crystal  symmetry  method  enthalpy of formation [eV atom⁻¹]
Ba<sub>5</sub>Zn<sub>5</sub>In  P-6m2  ML-DFT-r2SCAN  -0.3
Ca4BiP3  P3m1  ML-DFT-r2SCAN  -1.2
Mg<sub>3</sub>TeSe<sub>2</sub>  C2/c  ML-DFT-r2SCAN  -1.3
copper germanium sulfide (Cu<sub>2</sub>GeS<sub>3</sub>)  Fdd2  ML-vdW-DF-cx  -0.4
CsRbSn<sub>2</sub>I<sub>6</sub>  C2/m  ML-DFT-r2SCAN  -1.0
As2IBrO4  C2221  ML-DFT-r2SCAN  -0.9
Mn<sub>10</sub>Pt<sub>5</sub>O<sub>27</sub>  C2/c  ML-r2SCAN+U  -1.5
Y<sub>4</sub>Mn<sub>2</sub>In<sub>5</sub>  P2/m  ML-DFT-r2SCAN  -0.4
La2Pt7  R-3m  ML-DFT-r2SCAN  -1.0
Y<sub>4</sub>C<sub>2</sub>SBrCl  P6<sub>3</sub>mc  ML-DFT-r2SCAN  -1.6
Ba<sub>12</sub>Si<sub>8</sub>Ge<sub>8</sub>S<sub>3</sub>O  I-42m  ML-r2SCAN+rVV10  -1.1
Ta3Nb2V12Si8S40  P63/mmc  ML-DFT-r2SCAN  -1.1